Machine-learning estimates, not calculations

La$_3$TaO$_7$(110)/Li$_2$S(111) junction by ML-r2SCAN+rVV10 -> work of separation per unit area 1.41 J m⁻²
Nb$_3$Sn(110)/LaGaO$_3$(001) junction by ML-r2SCAN+rVV10 (remark: this method failed a lab check: work of separation) -> work of separation per unit area 2.88 J m⁻²
NdZn(111)/BaAu$_2$P$_4$(001) junction by ML-r2SCAN+rVV10 (remark: this method failed a lab check: work of separation) -> work of separation per unit area 2.24 J m⁻²
Cd(0001) on BN(110) (zinc blende structure) by ML-r2SCAN+rVV10 (remark: this method failed its lab check) -> interface separation energy 0.64 J m⁻²
ZnTe(110)/Zr$_3$GeO$_8$(001) junction by ML-r2SCAN+rVV10 -> work of separation per unit area 0.26 J m⁻²
Pnma PdSi(101) on R-3m KErS2(0001) by ML-r2SCAN+rVV10 (remark: this method failed a lab check: work of separation) -> work of separation per unit area 0.37 J m⁻²
Co$_2$MnGa(111)/CuBS$_2$(110) junction by ML-r2SCAN+rVV10 (remark: this method failed a lab check: work of separation) -> work of separation per unit area 2.05 J m⁻²
TiSi$_2$(001) [Cmcm]/V$_3$Sb(100) junction by ML-r2SCAN+rVV10 -> work of separation per unit area 3.18 J m⁻²
Ti$_8$Se$_3$(001)/Ca(111) junction by ML-r2SCAN+rVV10 -> work of separation per unit area 1.71 J m⁻²
Nb(110)/V$_2$O$_5$(001) (shcherbinaite structure) stack by ML-r2SCAN+rVV10 (remark: this method failed a lab check: a work of adhesion's change between two substrates) -> interface separation energy 3.31 J m⁻²
P-6m2 NbN(10-11) on Fd-3m LiZn(111) by ML-r2SCAN+rVV10 -> work of separation per unit area 2.53 J m⁻²
Mo$_3$Al$_2$C(100)/NbTe$_4$(100) junction by ML-r2SCAN+rVV10 -> work of separation per unit area 1.93 J m⁻²
Ag(110)/tetragonal BaTiO$_3$(100) junction by ML-r2SCAN+rVV10 (remark: this method failed a lab check: work of separation) -> work of separation per unit area 1.15 J m⁻²
ThN(111)/rhombohedral Ga$_2$O$_3$(0001) junction by ML-r2SCAN+rVV10 (remark: this method failed a lab check: work of separation) -> work of separation per unit area 2.91 J m⁻²
HfTe$_5$(010)/Y$_2$BiO$_2$(101) junction by ML-r2SCAN+rVV10 -> work of separation per unit area 0.82 J m⁻²
VB(010)/cubic CuI(110) junction by ML-r2SCAN+rVV10 (remark: this method failed a lab check: work of separation) -> work of separation per unit area 2.04 J m⁻²